Machine-learning estimates, not calculations

With ML-predicted HSE06, we obtain for Ge on Al's site next to Re on Al's site in zinc-blende AlAs (F-43m) a pair binding energy at total charge +2 of -0.26 eV.